Neural-network predictions for known or invented materials

[ML-r2SCAN] HfNbCAs (Cm, monoclinic): reflectance (550 nm) = 47 %